| Compound | Symmetry | Theory | Bulk modulus [GPa] |
|---|---|---|---|
| ErHSi | Cmcm, No. 63 | ML-r2SCAN meta-GGA | 95 |